Surrogate-model predictions

crystal; method; remark; work of separation [J/m²]
cubic thorium mononitride (100)/orthorhombic SrGd₂O₄(001); surrogate r2SCAN+rVV10; this method failed a lab check: work of separation; 1.45
orthorhombic hafnium monosilicide (001)/trigonal erbium oxyselenide (0001); surrogate r2SCAN+rVV10; this method failed a lab check: work of separation; 1.89
L12 ScRh₃(100)/cubic yttrium monoselenide (100); surrogate r2SCAN+rVV10; -; 3.11
hexagonal tungsten carbide (101̄1)/cubic PtAl(110); surrogate r2SCAN+rVV10; -; 4.13
trigonal Co₂AlSi₂(0001)/NaCl-type erbium arsenide (100); surrogate r2SCAN+rVV10; -; 1.48
Fd-3m Fe3O4(111) on Fd-3m Si(111); surrogate r2SCAN+rVV10; this method failed a lab check: work of separation; 2.45
monoclinic niobium ditelluride (201̄)/α-MoGe₂(101); surrogate r2SCAN+rVV10; -; 1.08
tetragonal InGaSb₂(100) [zincblende (110)]/tetragonal copper(I) sulfide (100); surrogate r2SCAN+rVV10; -; 0.39
tetragonal PdHg(110)/hexagonal palladium monotelluride (101̄0); surrogate r2SCAN+rVV10; -; 1.28
cubic TiIr₃(110)/hexagonal niobium diboride (0001); surrogate r2SCAN+rVV10; -; 6.32
cubic lead titanate (100)/cubic magnesium aluminate (100); surrogate r2SCAN+rVV10; -; 2.24
cubic lanthanum antimonide (100)/antifluorite dirhodium phosphide (111); surrogate r2SCAN+rVV10; -; 1.91
hexagonal strontium(101̄1)/orthorhombic germanium selenide (100); surrogate r2SCAN+rVV10; this method failed a lab check: work of separation; 1.28
cubic nickel monoaluminide (110)/hexagonal AuSn(101̄0); surrogate r2SCAN+rVV10; -; 1.85
rhombohedral antimony triiodide (0001)/rhombohedral thallium antimony telluride (0001); surrogate r2SCAN+rVV10; -; 0.24
cubic BaNbO₃(111)/α-Cr₂O₃(0001); surrogate r2SCAN+rVV10; this method failed a lab check: work of separation; 3.25
rhombohedral diyttrium carbide (0001)/fcc gold(111); surrogate r2SCAN+rVV10; -; 3.6
fluorite-type dysprosium dihydride (111)/hexagonal zinc(0001); surrogate r2SCAN+rVV10; -; 1.45
A15 trichromium silicide (111)/orthorhombic Ta₅B₆(010); surrogate r2SCAN+rVV10; -; 5.49
P21/c MoO2(10-1) on Fm-3m Al(111); surrogate r2SCAN+rVV10; -; 2.68
monoclinic lutetium niobate (221̄)/trigonal SrMg₂As₂(0001); surrogate r2SCAN+rVV10; -; 0.95
α-Al(100)/ilmenite-type calcium stannate (0001); surrogate r2SCAN+rVV10; this method failed a lab check: work of separation; 0.52
hcp erbium(0001)/rhombohedral alumina(011̄2); surrogate r2SCAN+rVV10; this method failed a lab check: work of separation; 2.13
Rh(111) on Ta-ended TaN(10−12) (tungsten carbide structure); surrogate r2SCAN+rVV10; this method has passed no lab check, and failed one on pairs that react; 5.22